| crystal | space group | functional | result |
|---|---|---|---|
| Au3Co2 | Pnma | ML-r²SCAN | CIE 1976 lightness 84 |
| HoNbO4 | P2/c | ML-r²SCAN | m*_pol (electron) 5 m_e |
| CH8N4O4S | P-1 | ML-r2SCAN+U and HSE06 | maximum polar LO phonon wavenumber 3719 cm-1 |
| BaZn2O3 | Cmc21 | ML-r²SCAN | cohesive energy 4.3 eV atom⁻¹ |
| Al5Co13Ga3ScTa | P-4m2 | ML-r²SCAN | largest local spin moment inside an integration sphere 1.2 Bohr magnetons |
| Ba2Hf2MgO7 | P-42_1m | ML-r2SCAN+SOC | r2SCAN gap with SOC 4.4 eV |
| Ac3Rb2Se8 | C2/m | ML-r2SCAN+rVV10 | net magnetization 0.00 μ_B/atom |
| CoIrPt2 | Amm2 | ML-r2SCAN+rVV10 | reflectance at the dip 65 % |